Estimates, from a fitted model

Columns: ML-estimated elastic constant C11 [GPa]; ML-estimated thermal conductivity [W/(m K)]; ML-estimated melting point [kelvins]
Rb3Li3Sm4Se3O18 137, 1.57, 1400
EuS0.92O0.08 124, 2.44, 2200
ScEu2As3O12 198, 4.73, 1700
Rh0.95Ru0.05 419, 105, 2100
potassium calcium trifluoride (KCaF3) 111, 4.44, 1400
Cu2BeCo 195, 74, 1300
Mo3HgTb 232, 23.6, 1700
Ni0.86Zn0.14 236, 78, 1500
Mn0.98Mg0.01Ca0.0097Cd0.0003CO3 223, 3.95, 1300
CdAgF3 120, 1.65, 960
TiNa2K4Ge4O13 (P4nc) 93, 1.41, 1200
CeZn12C4 181, 3.14, 1300
As0.372Zr0.558Te2 77, 1.21, 1200
Ca2.99Mg0.01Fe1.98Al0.02Si3O12 285, 7.5, 1800
CdBe2GeS5 97, 2.80, 1300
Si3Pd 184, 18.3, 1100
PtZnBa2Br2F8 67, 0.80, 970
AlHgPSe4S 50, 0.68, 940
AlN0.99O0.01 401, 147, 2900
LaNa3Se3 56, 1.50, 1300
Sr3Pb2S5 85, 1.16, 1600
NiCs4I6 18.6, 0.457, 750
InV3 188, 7.4, 1600
Cd2Si 107, 7.4, 850
Ni6Ge3Mo2Se2S14 97, 2.20, 1200
GeF3.6Cl0.4 22.1, 1.54, 330
V0.83Ir0.17 320, 35.6, 2000
Zn2Si0.95Ge0.05S4 81, 2.98, 1400
ZrC2 380, 33.1, 2800
CoSr3As2O9 141, 2.01, 1700
RuAl9La 154, 18.3, 1500
TeTiV 132, 6.0, 1800